# Output of a DFT surrogate for real and hypothetical materials

When tetragonal Bi₃Ir₂Mg₂N₃ [#139] is calculated with ML-r2SCAN meta-GGA, the daylight through a 10 nm film is 38.1 %.